## tetragonal Sb<sub>8</sub>MgSe<sub>4</sub> (I4/m)
ML-r2SCAN+rVV10 results
bulk elastic modulus: 32.8 GPa

## orthorhombic Be<sub>7</sub>P<sub>3</sub>ON<sub>9</sub> (Pmc2<sub>1</sub>), oxygen interstitial, defect formation energy minimized over growth conditions
ML-r2SCAN with HSE06 band edges results
remark: further charges may be stable
formation energy ΔE<sub>f</sub> with the Fermi level at the center of the bandgap: 5.98 eV

## orthorhombic Zn<sub>4</sub>Ta<sub>2</sub>O<sub>9</sub> (Pbcn)
ML-DFT (r2SCAN) results
estimated electronic band gap: 3.53 eV

## monoclinic Ba<sub>5</sub>Pb<sub>2</sub>SnBr<sub>16</sub> (Cm)
ML-HSEsol results
electronic part of the relative permittivity (ε<sub>el</sub>): 3.85

## melt-quenched amorphous B<sub>0.98</sub>Ge<sub>0.02</sub>O<sub>x</sub>
ML-r2SCAN+rVV10 results
remark: a learned potential made the glass
ΔE<sub>f</sub>: -2.56 eV per atom

## cubic ZrW<sub>2</sub>O<sub>8</sub> (P2<sub>1</sub>3), hydrogen interstitial
ML-r2SCAN with HSE06 band edges results
remark: further charges may be stable
(+/0) thermodynamic transition level above the valence band edge: 3.98 eV

## monoclinic Ba<sub>3</sub>Ga<sub>3</sub>N<sub>5</sub> (C2/c)
ML-hybrid DFT (HSE06) results
electronic part of the relative permittivity (ε<sub>el</sub>): 5.71

## CuTi2S4 (C2/m)
ML-DFT (r2SCAN) results
E<sub>f</sub>: -1.29 eV per atom

## Cs2Cu3GaS4 (Ibam), neutral Cu vacancy, Cu-rich
ML-DFT (r2SCAN) results
formation enthalpy: 0.40 eV

## tetragonal NaCoBr<sub>4</sub> (P4/mmm)
ML-hybrid DFT (HSE06) results
estimated electronic band gap: 0.92 eV

## Pm-3m ZrRu(110) on P21/c NdSe2(100)
ML-r2SCAN+rVV10 results
remark: this method failed a lab check
ideal work of separation (W<sub>sep</sub>): 2.06 J/m^2

## hexagonal Ru (P6<sub>3</sub>/mmc), dilute Sr impurity
ML-DFT (r2SCAN) results
E<sub>sol</sub> relative to the pure solute element: 4.83 eV

## monolayer GeSe on Fe(110)
ML-r2SCAN+rVV10 results
rigid work of separation: 3.29 J/m^2

## orthorhombic Sr<sub>2</sub>Cu<sub>2</sub>Ag (Cmmm)
ML-DFT (r2SCAN) results
bulk elastic modulus: 39.5 GPa

## CaCd<sub>2</sub>P<sub>2</sub> (0001) (P-3m1)/AgCuS (100) (Cmcm) stack
ML-r2SCAN+rVV10 results
remark: this method failed a lab check
ideal work of separation (W<sub>sep</sub>): 0.95 J/m^2

## tetragonal Ca<sub>2</sub>Zn<sub>3</sub>As<sub>2</sub>O<sub>2</sub> (I4/mmm), (105)-oriented surface
ML-DFT (r2SCAN) results
IP: 3.79 eV